- a-Sn<sub>0.83</sub>Lu<sub>0.17</sub>O<sub>1.123</sub>N<sub>0.528</sub>: ML-r2SCAN with HSE06's shift (remark: a learned potential made the glass; this method failed a lab check) estimated Tauc gap 2.16 eV
- a-Sb<sub>30</sub>Te<sub>57</sub>Se<sub>13</sub>: ML-r2SCAN with HSE06's shift (remark: a learned potential made the glass; this method failed a lab check) estimated Tauc gap 0.64 eV